Estimated by a model fitted to DFT

Cmcm Pd3Te2(010) on Fd-3m Ge(110); ML-r2SCAN+rVV10 (remark: this method failed a lab check: work of separation); W_sep 1.83 J/m^2
molybdenum digermanide (001) on top of Co2MnGa(110); ML-r2SCAN+rVV10; W_sep 3.41 J/m^2